Estimates, from a fitted model

# ML-estimated melting point [kelvins]
LuS0.99O0.01 = 2533
Ge3 H5 = 375
Br6 Na3 Nd1 = 833
cubic Ag1 Rb1 S1 (Fm-3m, #225) = 976
C1 Cl5 Sr1 = 533
CrCo3Pt = 1616
Eu1 I4 Rb2 = 887
Sn13 Y4 = 1122